The (120) surface of PbNb2O6 (Pbam) (from the bulk band edges) was studied in ML-HSE06, where its ionization energy equals 7.30 eV.
Within ML-r2SCAN, the (110) surface plane of orthorhombic CaNb$_2$O$_4$ (Pbcm) (from the bulk band edges) is found to have an ionization energy of 3.71 eV.
The (111) surface plane of orthorhombic BiAsS$_4$ (Ibca) (from the bulk band edges) was studied in ML-r²SCAN+rVV10, where its ionization energy equals 6.20 eV.
The (110) surface plane of monoclinic DyMg$_2$O$_4$ (C2/c) (from the bulk band edges) was studied in ML-HSE06 (remark: 4f levels left out), where its ionization energy equals 6.21 eV.
The (011) surface plane of orthorhombic CsTmZnSe$_3$ (Cmcm) (from the bulk band edges) was studied in ML-r²SCAN+rVV10 (remark: 4f levels left out), where its ionization energy equals 5.21 eV.
Within ML-HSE06, the (11$\bar{2}$) surface plane of monoclinic SrZrV$_2$O$_8$ (C2/m) (from the bulk band edges) is found to have an ionization energy of 8.62 eV.
The (001) surface plane of tetragonal ScAl$_2$Ga$_9$N$_{12}$ (I$\bar{4}$m2) (from the bulk band edges) was studied in ML-r2SCAN, where its ionization energy equals 5.34 eV.
The (0001) surface of NaTbS2 (R-3m) (from the bulk band edges) was studied in ML-r²SCAN+rVV10 (remark: 4f levels left out), where its ionization energy equals 3.54 eV.
Within ML-r2SCAN, the (210) surface plane of cubic BaAu$_6$O$_4$ (Fm$\bar{3}$m) (from the bulk band edges) is found to have an ionization energy of 5.12 eV.
Within ML-r2SCAN, the (101) surface plane of tetragonal ordered In$_{0.5}$Ga$_{0.5}$P (I$\bar{4}$2d) (from the bulk band edges) is found to have an ionization energy of 5.04 eV.
The (0001) surface of Rb2RhAgH6 (P-3m1) (from the bulk band edges) was studied in ML-r2SCAN, where its ionization energy equals 3.84 eV.
Within ML-HSE06, the (011) surface plane of orthorhombic Ba$_5$Zr$_3$F$_{22}$ (P2$_1$2$_1$2) (from the bulk band edges) is found to have an ionization energy of 9.46 eV.